Estimated by a model fitted to DFT

formula	space group	system	method	result
wurtzite AlN	-	complex of B in place of one Al atom and a Se atom occupying a N site	ML-predicted HSE06	binding energy (positive if they attract) (B_Al(0) + Se_N(+1) → B_Al–Se_N(+1)) 1.16 eV
hexagonal BN	-	nearest-neighbour pair of a single C atom replacing N and a single Hf atom replacing B	ML-predicted HSE06	binding energy (positive if they attract) (C_N(-1) + Hf_B(+1) → C_N–Hf_B(0)) 1.75 eV
anatase TiO2	-	Mo on Ti's site next to interstitial Cu	ML-predicted HSE06	charge-conserving binding energy for Mo_Ti(+2) + Cu_i(+3) → Mo_Ti–Cu_i(+5) -0.46 eV
2H-WSe2	P63/mmc	Nb on W's site next to Zr on W's site	estimated HSE06	binding energy (positive if they attract) (between neutral defects) 0.13 eV
zinc-blende GaP	-	Al_Ga-Ge_Ga pair	estimated HSE06	Fermi-level-dependent binding energy at the conduction band's bottom 0.01 eV
HfO2	Pca21	empty O lattice site as a nearest neighbour of Cu at a site normally held by Hf	ML-estimated HSE06	energy lowering upon pairing, Cu_Hf(-3) + v_O(-1) → Cu_Hf–v_O(-4) 0.69 eV
bixbyite Y2O3	-	first-neighbour pair formed by one Fe atom in place of a host Y atom and the Mg-on-Y substitution	ML-estimated HSE06	binding energy at E_F = mid-gap 0.17 eV
diamond (C)	-	silicon substituting for carbon next to substitutional tin on the carbon sublattice	surrogate HSE06	binding energy with the Fermi level at the valence band's top -1.79 eV
diamond cubic Si	Fd-3m	extra, interstitial Cu atom next to an extra, interstitial Li atom	ML-predicted HSE06	binding energy (Fermi level at the conduction band's bottom) 0.41 eV
litharge-type SnO	-	N on the O sublattice and one S atom in place of a host O atom side by side	surrogate HSE06	fixed-charge binding energy for N_O(-1) + S_O(0) + h⁺ → N_O–S_O(0) 0.27 eV
2H-WS2	P63/mmc	Ti substituting for W and the W vacancy on neighbouring sites	ML-HSE06	energy released by the reaction Ti_W(-1) + v_W(0) → Ti_W–v_W(-1) 0.91 eV
cubic Sc2O3	Ia-3	nearest-neighbor pair of Zr in place of one Sc atom and an As_O substitution	surrogate HSE06	binding energy (positive if they attract) (between neutral defects) 3.21 eV